Surrogate-model predictions

Calculations on the Ge–H complex (Ge_C–Hᵢ) in 4H-silicon carbide with surrogate hybrid DFT (HSE06) (remark: shallow levels aren't counted) yield a charge-state transition level (+/-) referenced to the VBM of 1.88 eV.
Calculations on the Li–Mg complex (LiIn–MgIn) in IGZO in #10 (modeled as an ordered alloy) with ML-predicted hybrid DFT (HSE06) (remark: shallow levels aren't counted) yield a charge-state transition level (2-/3-) referenced to the VBM of 1.67 eV.
Calculations on the Hf–Be complex (Hf_Al–Beᵢ) in wurtzite aluminum nitride with surrogate hybrid DFT (HSE06) (remark: shallow levels aren't counted) yield a charge-state transition level (0/-) referenced to the VBM of 5.28 eV.
With ML-estimated hybrid DFT (HSE06), we obtain for the K–O complex (Kᵢ–Oᵢ) in ferroelectric orthorhombic hafnium dioxide (remark: shallow levels aren't counted) a charge-state transition level (+/-) referenced to the VBM of 2.07 eV.